Estimated by a model fitted to DFT

## film of orthorhombic Ag₃Sn(100) on W(111) (Im3̄m)
surrogate r2SCAN+rVV10 results
work of separation: 3.04 J/m²

## film of cubic Ti₃AlN(100) on cubic ScSb(100)
surrogate r2SCAN+rVV10 results
work of separation: 3.05 J/m²

## Cr(110)/BeO(112̄0)
surrogate r2SCAN+rVV10 results
remark: this method failed a lab check: a work of adhesion's change between two substrates
work of separation: 1.2 J/m²

## film of cubic NiAl(110) on cubic PaAs(100)
surrogate r2SCAN+rVV10 results
work of separation: 2.2 J/m²

## film of orthorhombic V₃B₄(001) on tetragonal ZrO₂(100)
surrogate r2SCAN+rVV10 results
remark: this method failed a lab check: work of separation
work of separation: 2.37 J/m²

## film of hexagonal LaZn₅(112̄1) on hexagonal SrPd₅(101̄0)
surrogate r2SCAN+rVV10 results
work of separation: 3.75 J/m²

## film of cubic Fe(111) on cubic NaBr(100)
surrogate r2SCAN+rVV10 results
remark: this method failed a lab check: work of separation
work of separation: 0.48 J/m²

## film of cubic Au(100) on cubic Y₂C₃(100)
surrogate r2SCAN+rVV10 results
work of separation: 2.46 J/m²

## film of cubic TiW(100) [bcc (100)] on cubic YPt₃(100)
surrogate r2SCAN+rVV10 results
work of separation: 5.7 J/m²

## film of cubic RuAl(110) on orthorhombic GeS(100)
surrogate r2SCAN+rVV10 results
remark: this method failed a lab check: work of separation
work of separation: 1.68 J/m²

## film of hexagonal Hf₅Si₃(101̄0) on hexagonal Cd(0001)
surrogate r2SCAN+rVV10 results
work of separation: 2.63 J/m²

## film of cubic HfW₂(110) on tetragonal BaSrTi₂O₆(100) [perovskite (110)]
surrogate r2SCAN+rVV10 results
remark: this method failed a lab check: work of separation
work of separation: 2.72 J/m²

## film of cubic Pd(100) on hexagonal Zr₅Si₃(101̄0)
surrogate r2SCAN+rVV10 results
work of separation: 5.21 J/m²

## Cu(111)/MgCO₃(101̄4)
surrogate r2SCAN+rVV10 results
remark: this method failed a lab check: a work of adhesion's change between two substrates
work of separation: 0.53 J/m²

## film of orthorhombic BaTiO₃(100) on orthorhombic Sr₂Nb₂O₇(010)
surrogate r2SCAN+rVV10 results
work of separation: 1.21 J/m²

## P4/nmm ZrS(001) on Pnnm CuSe2(010)
surrogate r2SCAN+rVV10 results
work of separation: 0.64 J/m²